HfTi₃O(321) (Pm-3m) was studied in ML-DFT-PBEsol, where its work function equals 3.69 eV.
Ca₄P₂H₃I₆F (Cm) was studied in ML-r²SCAN+rVV10, where its estimated band gap equals 2.88 eV.
1L GaSe supported on Rh(111) was studied in ML-r²SCAN+rVV10, where its unrelaxed work of separation equals 1.15 J/m².
Within ML-r²SCAN+rVV10, Co₂MnGa(100)/GaP(100) (remark: this method failed a lab check) is found to have a work of separation of 3.57 J/m².